Machine-learning estimates, not calculations

1. In(101)/rhenium diboride-structured ReB2(10−10) stack: estimated r2SCAN+rVV10 (remark: this method has passed no lab check, and failed one on pairs that react) separation work 2.5 J m⁻²
2. CuPd(110)/zircon-structured ZrSiO4(101) stack: estimated r2SCAN+rVV10 (remark: this method failed a lab check: a work of adhesion's change between two substrates) separation work 1.3 J m⁻²
3. hexagonal MoC(10-10)/rhombohedral TlBiS2(0001) interface: estimated r2SCAN+rVV10 (remark: this method failed a lab check: work of separation) ideal work of separation (W_sep) 0.7 J m⁻²
4. orthorhombic Al2TiO5(010)/cubic KMgF3(110) interface: estimated r2SCAN+rVV10 ideal work of separation (W_sep) 1.2 J m⁻²
5. fcc Pt(100)/hexagonal MnSb(10-10) interface: estimated r2SCAN+rVV10 ideal work of separation (W_sep) 3.4 J m⁻²
6. bcc Li(110)/orthorhombic BiVO4(010) interface: estimated r2SCAN+rVV10 (remark: this method failed a lab check: work of separation) ideal work of separation (W_sep) 1.8 J m⁻²
7. tetragonal ZrO2(100)/orthorhombic Zn2SnO4(001) [spinel (100)] interface: estimated r2SCAN+rVV10 ideal work of separation (W_sep) 1.8 J m⁻²
8. orthorhombic SrRuO3(100)/orthorhombic LaScO3(100) interface: estimated r2SCAN+rVV10 (remark: this method failed a lab check: work of separation) ideal work of separation (W_sep) 3.3 J m⁻²
9. fcc Ni(100)/cubic SrTe(100) interface: estimated r2SCAN+rVV10 (remark: this method failed a lab check: work of separation) ideal work of separation (W_sep) 1.5 J m⁻²
10. Pm-3m LiTl(110) on Pm-3m TbZn(110): estimated r2SCAN+rVV10 ideal work of separation (W_sep) 1.8 J m⁻²
11. cubic ZrN(100)/trigonal MgCl2(0001) interface: estimated r2SCAN+rVV10 (remark: this method failed a lab check: work of separation) ideal work of separation (W_sep) 0.6 J m⁻²
12. NaCl-type ThGe(100)/hexagonal Zn(0001) interface: estimated r2SCAN+rVV10 ideal work of separation (W_sep) 1.5 J m⁻²
13. tetragonal MoO2(101)/trigonal La2O3(0001) interface: estimated r2SCAN+rVV10 (remark: this method failed a lab check: work of separation) ideal work of separation (W_sep) 1.7 J m⁻²
14. orthorhombic Ag2BaSnSe4(001)/tetragonal SrMoO4(112) interface: estimated r2SCAN+rVV10 ideal work of separation (W_sep) 0.7 J m⁻²
15. orthorhombic AuSn4(010)/bcc Mo(110) interface: estimated r2SCAN+rVV10 ideal work of separation (W_sep) 3 J m⁻²
16. Cmc21 Ag5SbS4(110) on R-3m KLaTe2(01-12): estimated r2SCAN+rVV10 ideal work of separation (W_sep) 1 J m⁻²
17. trigonal CaI2(0001)/orthorhombic InSbS3(001) interface: estimated r2SCAN+rVV10 ideal work of separation (W_sep) 0.2 J m⁻²
18. P63/mmc Os(10-11) on Fd-3m Ge(100): estimated r2SCAN+rVV10 (remark: this method failed a lab check: work of separation) ideal work of separation (W_sep) 3.6 J m⁻²
19. orthorhombic CrB(010)/tetragonal TiAl(101) interface: estimated r2SCAN+rVV10 ideal work of separation (W_sep) 4.8 J m⁻²
20. tetragonal AgTaF6(001)/orthorhombic CsCuO(100) interface: estimated r2SCAN+rVV10 ideal work of separation (W_sep) 1.1 J m⁻²
21. orthorhombic ScGe2(010)/B2 TbMg(110) interface: estimated r2SCAN+rVV10 ideal work of separation (W_sep) 2.3 J m⁻²
22. Chevrel-phase Mo3Te4(10-11)/rhombohedral HgIn(01-12) interface: estimated r2SCAN+rVV10 ideal work of separation (W_sep) 0.9 J m⁻²
23. Ca(001) on MgF2(100) (rutile structure): estimated r2SCAN+rVV10 (remark: this method failed a lab check: a work of adhesion's change between two substrates) separation work 0.5 J m⁻²
24. Pmmn Ag3Sn(100) on Pnnm CuSe2(001): estimated r2SCAN+rVV10 ideal work of separation (W_sep) 1.1 J m⁻²
25. bcc Li(110)/orthorhombic Ta5B6(010) interface: estimated r2SCAN+rVV10 ideal work of separation (W_sep) 2.7 J m⁻²
26. L12 ScRh3(110)/monoclinic Al2O3(100) interface: estimated r2SCAN+rVV10 (remark: this method failed a lab check: work of separation) ideal work of separation (W_sep) 1.2 J m⁻²
27. tetragonal BaMoO4(001)/cubic BaO(100) interface: estimated r2SCAN+rVV10 ideal work of separation (W_sep) 0.6 J m⁻²
28. orthorhombic TiGe2(111)/orthorhombic Ca2SiO4(100) interface: estimated r2SCAN+rVV10 (remark: this method failed a lab check: work of separation) ideal work of separation (W_sep) 0.6 J m⁻²
29. orthorhombic Ta5B6(010)/cubic CdTe(111)B interface: estimated r2SCAN+rVV10 (remark: this method failed a lab check: work of separation) ideal work of separation (W_sep) 1 J m⁻²
30. fcc Ni(100)/MAX-phase Ti2AlN(10-10) interface: estimated r2SCAN+rVV10 ideal work of separation (W_sep) 3 J m⁻²
31. cubic GaP(100)/cubic KTaO3(110) interface: estimated r2SCAN+rVV10 ideal work of separation (W_sep) 0.9 J m⁻²
32. orthorhombic AuSn4(010)/cubic HfRu(110) interface: estimated r2SCAN+rVV10 ideal work of separation (W_sep) 2.6 J m⁻²